Zr4Ti2P6O27 [R3m], at 300 K by ML-DFT-r2SCAN => kL (no isotope scattering) 1.42 W/m·K
P63/mmc Hf2S(0001) on R-3m RbHoSe2(10-14) by ML-r²SCAN+rVV10 with HSE06 band edges (remark: this method failed a lab check; 4f levels left out) => Ec − EF at the interface 0.21 eV
YbVPd6 [P4/mmm] by ML-DFT-r2SCAN => incompressibility 156 GPa
ZrBAl3Ga [P-3m1] by ML-DFT-r2SCAN => elastic shear modulus 59 GPa
SmHgW2O8 [P-1] by ML-DFT-r2SCAN => incompressibility 65 GPa
AlAsSb (Sb content 37.5%)/CdSTe (Te content 6.25%) heterostructure grown on In0.375Ga0.625As(001) by ML-HSE06 with spin–orbit coupling (remark: this method failed a lab check) => barrier height for electrons going from AlAs0.625Sb0.375 to CdS0.9375Te0.0625 -0.97 eV
Ca5P3F [P6_3/mcm], (10-10) slab, from the bulk band edges by ML-DFT-r2SCAN => E_vac − E_VBM 3.95 eV
MnCrZrO6 [P-31c], at 300 K by ML-r²SCAN+U => kL (no isotope scattering) 5.1 W/m·K
Zn2InAsN4 [P-1] by ML-DFT-HSE06 => predicted band gap 2.13 eV
Fe3Ga [P6_3/mmc], (0001) slab by ML-DFT-r2SCAN => r²SCAN adsorption energy of O -0.81 eV
InAlS2 [R-3m], (01-12) slab by ML-DFT-r2SCAN => work function Φ 4.80 eV
PdTe2–single-layer ZrS3 interface by ML-r²SCAN+rVV10 with HSE06 band edges (remark: this method failed a lab check) => Ec − EF at the interface 0.25 eV
Ag2Ir3As [P-3m1] by ML-DFT-PBEsol => electrical resistivity at 300 K 11.3 μΩ-cm
CuCdSi3As5 [C2], (001) slab by ML-r²SCAN+rVV10 => surface energy σ 0.84 J/m2
Lu3MgZr12Fe12Pd4 [P4/mmm] by ML-DFT-r2SCAN => elastic shear modulus 47.9 GPa
ZrTa2SnC2 [R3m], (11-20) slab by an ML model of the study of adsorption in HSE06+D4 (starting from r²SCAN's structures) => energy change on oxygen adsorption using the HSE06 hybrid functional with Grimme's D4 dispersion -2.29 eV
MgCd3Te4 [P-43m], Sn on Te's site by an ML model of the study of a defect (r²SCAN+rVV10, against HSE06's band edges, with one trapped carrier's self-interaction removed) (remark: further charges may be stable) => ΔHf of the defect at EF = E_VBM + Eg/2 in its most favorable growth limit 2.14 eV
Zn(10-10)–single-layer GaS interface by ML-r²SCAN+rVV10 with HSE06 band edges (remark: this method failed a lab check) => Ec − EF at the interface 0.74 eV
aluminum trichloride [Fddd] by ML-DFT-r2SCAN => hole effective mass mh* 2.42 m_0
melt-quenched amorphous tantalum zirconium oxide (Ta0.94Zr0.06O2.47) by ML-r²SCAN+rVV10 (remark: a learned potential made the glass) => mass density 7.42 g/cm3
Li6CdF8 [Immm] by ML-r²SCAN+rVV10 => predicted band gap 5.97 eV
melt-quenched amorphous Fe-P-Si (34 at.% P and 9 at.% Si, balance Fe) by ML-DFT-r2SCAN (remark: a learned potential made the glass) => formation energy E_f -0.14 eV/atom
Zr8GeSi7 [P-1] by ML-DFT-r2SCAN => predicted band gap 0.00 eV
MnSc2SeO8 [Cmmm], (010) slab, from the bulk band edges by ML-DFT-HSE06 => E_vac − E_VBM 8.42 eV
CdBe3Te4 [P2_12_12], (001) slab by an ML model of the study of adsorption in HSE06+D4 (starting from r²SCAN+rVV10's structures) => energy change on oxygen adsorption using the HSE06 hybrid functional with Grimme's D4 dispersion 0.69 eV
Sn3WN5O10 [P-1] by ML-PBEsol+U => high-frequency dielectric constant ε∞ 4.01
NiWO4(120) (P2/c) covered by Pd(111) (Fm-3m) by ML-r²SCAN+rVV10 (remark: this method failed a lab check) => work per unit area to separate the interface into two free surfaces 1.24 J/m2
Ga9Cu4Si3Rh16 [P-3], (10-12) slab by ML-DFT-r2SCAN => work function Φ 4.76 eV
Si(111) contacted by MnCoSi, with interfacial Ag by ML-DFT-r2SCAN => energy per unit interface area 2.01 J/m2
crystalline Sr3FeN4/HfO2 interface by ML-DFT-r2SCAN (remark: a learned potential made the glass; this method failed a lab check) => Φm,eff 3.62 eV
iridium [Fm-3m], dilute solid solution of hafnium by ML-DFT-r2SCAN => ΔH_sol (elemental solute reference) -2.50 eV
Tl3Tc/ZrO2 interface by ML-DFT-r2SCAN (remark: a learned potential made the glass) => rigid work of separation 0.39 J/m2